# Neural-network predictions for possibly hypothetical materials

## LiP₅O₁₅ in P4̄n2
ML-r²SCAN+U+rVV10 results
modulus of rigidity (G): 20.2 GPa

## bcc titanium, dilute La impurity
ML-r2SCAN meta-GGA results
heat of solution with respect to the pure elemental solute: 1.64 eV

## C5H11GdO8 in P21/m
ML-r²SCAN+rVV10 results
modulus of rigidity (G): 13.7 GPa

## MnC₆O₂N₆H₈ in C2/m
ML-r²SCAN+rVV10 results
electron band mass: 4.7 m_e

## GaSiS₃ in P3̄1m, sulfur monovacancy, in the growth that favours it most
ML-r²SCAN+rVV10 with HSE06 band edges results
remark: further charges may be stable
defect formation enthalpy with the Fermi energy at midgap: 1.45 eV

## P6/mmm ScB2(11-20) on P63/mcm Ti5Si3(10-10), fit 2
ML-r²SCAN+rVV10 results
remark: this method failed a lab check
work of separation (WoS): 4.24 J/m2

## BeS in F-43m, F on S's site
ML-HSE06 hybrid DFT results
remark: further charges may be stable
(+1/0) level relative to the valence band maximum: 3.55 eV

## calcium scandium oxide in Cm
ML-r2SCAN meta-GGA results
remark: without LO-TO splitting
ω_max(Γ): 655 cm^-1

## IrLa/ZrO₂ gate stack, interfacial oxygen 7 nm⁻²
ML-r2SCAN meta-GGA results
remark: a learned potential made the glass
work per unit area to separate the interface without relaxation: 3.29 J/m2

## Hg3Ce2GeP6 in C2/m
ML-r²SCAN+rVV10 results
hole eff. mass: 0.73 m_e

## CoLaO₃ in Imm2
ML-r2SCAN meta-GGA results
modulus of rigidity (G): 83 GPa

## Re₂P₅ in P1̄
ML-HSE06+D3 results
ΔEf: -0.45 eV atom⁻¹

## amorphous Si41Sc26Al21Ta12 oxide
an ML model of a learned potential results
dens.: 3.44 g/cm3

## In0.5Ga0.5P/InP on InAs(110)
ML-HSE06 + spin-orbit coupling results
remark: this method failed a lab check
valence band discontinuity ΔEv (positive if higher in In₀.₅Ga₀.₅P): 0.20 eV

## melt-quenched amorphous 70.3SiO₂–19.8PbO–9.9Na₂O (mol%)
ML-r²SCAN+rVV10 results
remark: a learned potential made the glass
dens.: 3.58 g/cm3

## VNi₂Ga–BP(110) interface
ML-r2SCAN meta-GGA results
γ_int: 1.42 J/m2